Machine-learning estimates, not calculations

P6/mmm ThNi2(10-10)/Cmmm Ta5B6(010) stack by ML-r2SCAN+rVV10 -> work of separation 5.87 J/m²
P4/nmm BaHBr(001)/P-3m1 CaMg2As2(0001) stack by ML-r2SCAN+rVV10 -> work of separation 0.23 J/m²
AgMg(110)/MoN(0001) by ML-r2SCAN+rVV10 (remark: this method has passed no lab check, and failed one on pairs that react) -> work of separation 2.61 J/m²
Pt(111)/HfGeO4(001) by ML-r2SCAN+rVV10 (remark: this method failed a lab check: a work of adhesion's change between two substrates) -> work of separation 1.06 J/m²